Surrogate-model predictions

compound & space group & system & method & result \\
\hline
monoclinic zirconium(IV) oxide & - & Zn diffusing interstitially, q = 0 & ML-DFT-r2SCAN & migration barrier 2.18 eV \\
cubic Y2O3 & Ia-3 & As on O's site next to interstitial Y & estimated DFT-HSE06 & binding energy Eb (As_O (q = -1) + Y_i (q = +3) → (As_O-Y_i) (q = +2), energy cost of separating the pair) 1.67 eV \\